Surrogate-model predictions

| Crystal | Theory | Remark | Result |
|---|---|---|---|
| orthorhombic Ag3Sn(001)/tetragonal TiSb2(110) stack | estimated r2SCAN+rVV10 | - | interface separation energy 1.7 J/m² |
| F-43m InSb(110) on Fm-3m Rb2Se(110) | estimated r2SCAN+rVV10 | - | interface separation energy 0.5 J/m² |
| cubic Mo(110)/tetragonal NbGa3(001) stack | estimated r2SCAN+rVV10 | - | interface separation energy 4.7 J/m² |
| cubic ThTe(110)/cubic CoSi2(111) stack | estimated r2SCAN+rVV10 | - | interface separation energy 2.1 J/m² |
| P63/mmc AuSn(0001) on R-3c InF3(0001) | estimated r2SCAN+rVV10 | this method failed a lab check: work of separation | interface separation energy 0.6 J/m² |
| trigonal HfTe2(0001)/cubic Ba3SnO(111) stack | estimated r2SCAN+rVV10 | - | interface separation energy 1.2 J/m² |
| rhombohedral CaSnO3(10-14)/cubic ZrOS(110) stack | estimated r2SCAN+rVV10 | - | interface separation energy 2 J/m² |
| hexagonal Hf(0001)/tetragonal CsAgO(110) stack | estimated r2SCAN+rVV10 | this method failed a lab check: work of separation | interface separation energy 2.5 J/m² |
| tetragonal BaSe3(100)/cubic SrS(100) stack | estimated r2SCAN+rVV10 | - | interface separation energy 0.4 J/m² |
| P6/mmm VB2(10-11) on P4/nmm CaHBr(001) | estimated r2SCAN+rVV10 | this method failed a lab check: work of separation | interface separation energy 0.3 J/m² |
| tetragonal BaTiO3(110)/cubic RbF(100) stack | estimated r2SCAN+rVV10 | - | interface separation energy 0.4 J/m² |
| cubic Nb3Pt(111)/cubic YH2(111) stack | estimated r2SCAN+rVV10 | - | interface separation energy 2.7 J/m² |
| Al(111)/β-NaFeO2-structured LiGaO2(010) | estimated r2SCAN+rVV10 | this method failed a lab check: a work of adhesion's change between two substrates | work of interfacial separation per unit area 1.5 J/m² |
| hexagonal LiPd(0001)/cubic LaCd(100) stack | estimated r2SCAN+rVV10 | - | interface separation energy 3.3 J/m² |
| P63/mmc Zr2InN(0001) on Fd-3m NdPt2(111) | estimated r2SCAN+rVV10 | - | interface separation energy 3.5 J/m² |
| trigonal CaSb2O6(10-12)/tetragonal ZrO2(001) stack | estimated r2SCAN+rVV10 | - | interface separation energy 1.7 J/m² |
| cubic Cu(111)/orthorhombic V2C(110) stack | estimated r2SCAN+rVV10 | - | interface separation energy 3.8 J/m² |
| Zn(0001)/SiC(11−20) (4H type) | estimated r2SCAN+rVV10 | this method failed its lab check | work of interfacial separation per unit area 1.7 J/m² |
| cubic ThTe(110)/tetragonal FeNi(001) stack | estimated r2SCAN+rVV10 | - | interface separation energy 2.4 J/m² |
| cubic ZrB12(100)/orthorhombic Ca2Ge(001) stack | estimated r2SCAN+rVV10 | this method failed a lab check: work of separation | interface separation energy 2.2 J/m² |
| tetragonal Pd4S(001)/rhombohedral LaAlO3(01-12) stack | estimated r2SCAN+rVV10 | this method failed a lab check: work of separation | interface separation energy 2 J/m² |
| hexagonal Nb2AlC(0001)/monoclinic Ga4GeO8(20-1) stack | estimated r2SCAN+rVV10 | this method failed a lab check: work of separation | interface separation energy 3.8 J/m² |
| Im-3m Nb(100) on P63/mmc NiSb(0001) | estimated r2SCAN+rVV10 | - | interface separation energy 4.2 J/m² |
| orthorhombic Pd2B(110)/rhombohedral Tl2O(0001) stack | estimated r2SCAN+rVV10 | this method failed a lab check: work of separation | interface separation energy 1.2 J/m² |